These calculated values have been blurred a little, so none is exact

1. monoclinic HfO2 (P21/c), Sn on Hf's site next to W on Hf's site: approximate HSE06 charge-state transition level (-3/-2) under the CBM 0.28 eV